Machine-learning estimates, not calculations

cubic BAs (110) with a monoclinic ScNbO₄ (010) overlayer
functional: ML-r²SCAN+rVV10
ideal work of separation: 0.55 J/m^2